Estimated by a model fitted to DFT

compound & symmetry & system & functional & migration barrier [eV] \\
\hline
GaSb & #216 & interstitial N diffusion, zinc-blende, q=+1 & surrogate DFT-r2SCAN & 0.8 \\
Ge & #227 & migration of the Cr$_{\mathrm{Ge}}$–V$_{\mathrm{Ge}}$ pair, diamond-cubic, q=+1 & estimated DFT-r2SCAN & 1.04 \\
Cu$_2$O & #224 & interstitial vanadium diffusion, cuprite, q=+5 & ML-estimated DFT-HSE06 & 0.96 \\
Ga$_2$O$_3$ & #12 & migration of the Mo$_{\mathrm{Ga}}$–V$_{\mathrm{Ga}}$ pair, β-phase, q=-2 & ML-estimated DFT-r2SCAN & 2.71 \\
Si & #227 & interstitial N diffusion, diamond-cubic, q=0 & ML-predicted DFT-HSE06 & 1.09 \\
HfO$_2$ & #29 & interstitial N diffusion, polar orthorhombic, q=+3 & ML-estimated DFT-HSE06 & 1.14 \\
ordered Si$_{0.5}$Ge$_{0.5}$ & #216 & interstitial Se diffusion, ordered zinc-blende, q=+1 & ML-estimated DFT-r2SCAN & 1.25 \\
GaAs & #216 & interstitial C diffusion, zinc-blende, q=-2 & ML-predicted DFT-r2SCAN & 1.02 \\